Estimates only: a machine-learned model predicted what each named method would give, and no value below is a calculation or measurement. Some random noise has been added.

The ML-predicted HSE06 value of the pairing energy (isolated neutral defects minus neutral pair, positive if bound) for the first-neighbour pair formed by the B-on-Ga substitution and interstitial F in zinc-blende GaAs is 0.8 eV.
[ML-predicted HSE06] The neutral-pair binding energy for Pd occupying one Zn site and a single Hf interstitial on neighbouring sites in wurtzite ZnO is 3.6 eV.
The ML-predicted HSE06 functional places the pairwise binding energy for Ti occupying one Ca site and substitutional Br on the F site on neighbouring sites in fluorite CaF2 (remark: all defects neutral) at about 0.69 eV.
The table lists the ML-predicted HSE06 pair binding energy (neutral charge states, negative if unbound) for one Cd atom in place of a host Y atom and an extra Sc atom between lattice sites in adjacent positions in the Y2O3 lattice as about 5.71 eV.
